Provenance: each value below was estimated by a machine-learned model emulating the named method, and none was calculated or measured. Some random noise has been added.

Note that the estimated r2SCAN+rVV10 relaxed separation energy per unit area for the RuAl(110)/Re-ended rhenium diboride-type ReB2(0001) junction incorporating an amount of S equivalent to 1/3 ML (remark: this method has passed no lab check, and failed one on pairs that react) is about 1.72 J/m2.
Going by estimated r2SCAN+rVV10, the interfacial work of separation for Pt(111) on LaInO3(001) (orthorhombic perovskite structure) with a sheet density of 2.1e14 S atoms per cm² between them (remark: this method failed a lab check: a work of adhesion's change between two substrates) should be 1.1 J/m².
For K(110) bonded to N-ended ε-Fe2N-type Ta2N(0001) with 12.4 atoms/nm² of Zr in between (remark: not checked against measurements), the estimated r2SCAN relaxed separation energy per unit area is 0.7 J/m².
Within the estimated r2SCAN+rVV10 approximation, the interfacial work of separation for Ru(0001)/SnO2(110) (rutile structure) with 7.8e14 H atoms per square centimetre between film and substrate (remark: this method failed a lab check: a work of adhesion's change between two substrates) takes the value 1.59 J/m².
Estimated r2SCAN+rVV10 predicts the relaxed separation energy per unit area for Mg(0001) on Ti2N(111) (anti-rutile structure) with Cr at an areal density of 3.9 nm^-2 trapped beneath the film (remark: this method has passed no lab check, and failed one on pairs that react) to be 2.1 J/m².
Note that the estimated r2SCAN work of separation (relaxed separated slabs minus the joined interface, per unit area, with the impurity on its preferred side) for Ag(111) deposited over Cl at a coverage of 0.93 ML on Ca-ended orthorhombic perovskite-type CaTiO3(010) (remark: not checked against measurements) is 0.9 J/m2.
For an interface holding Cl at 1/2 monolayer coverage between W(110) and rhombohedral perovskite-type LaAlO3(11-20) (remark: not checked against measurements), we find the estimated r2SCAN relaxed separation energy per unit area to be 0.1 J/m2.
If estimated r2SCAN is used for the Ta(110)/Al2O3(11-20) (corundum structure) junction incorporating N impurities at 9.8e14 cm⁻² (remark: not checked against measurements), the resulting work of separation is 1.68 J/m2.
Next is the K(110)/C-ended W2C(110) (ζ-Fe2N structure) interface after the addition of F impurities at 9.2e14 cm⁻² (remark: this method has passed no lab check, and failed one on pairs that react), where estimated r2SCAN+rVV10 puts the relaxed work of adhesion at 0.4 J/m2.
In estimated r2SCAN, the relaxed interfacial work of separation associated with the Nb(110)/TiAl-ended antiperovskite-type Ti3AlN(111) junction incorporating H at an areal density of 4.0 nm^-2 (remark: not checked against measurements) is 3.52 J/m2.
